These notes report only estimates from a machine-learned model of what the named methods would give, not calculations or measurements. Some random noise has been added.

With exchange and correlation described by estimated HSE06, the interstitial-to-cluster binding energy for a single Cu interstitial attached to a vacancy with two Sn on neighbouring lattice sites in germanium (remark: all defects neutral) is 2.54 eV.
For a defect pair in SiGe, ordered as zinc blende (the real alloy is random) with one Li atom in place of a host Ge atom next to H at a site normally held by Ge, the pairing energy (isolated neutral defects minus neutral pair, positive if bound) expected from estimated HSE06 is 1.8 eV.
For the association energy (energy released on pairing, with all species neutral) for one P atom in place of a host Si atom paired with Hf substituting for Ge at nearest-neighbour distance in SiGe, ordered as zinc blende (the real alloy is random), the estimated HSE06 value is about 1.6 eV.
According to estimated HSE06, the pair binding energy (energy of the isolated neutral defects minus that of the neutral pair) for a pair of adjacent defects in Ge comprising H at an interstitial site and the Te-on-Ge substitution equals 0.9 eV.
Modelling the complex formed when the H interstitial joins the dopant-decorated vacancy Sb3V in silicon (remark: all defects neutral) with estimated HSE06, one finds that the interstitial trapping energy is 2.27 eV.
